1. YbSc28TlIr7Au7 (P3m1): ML-r2SCAN, from the Fermi surface mean plasma frequency 1.3 eV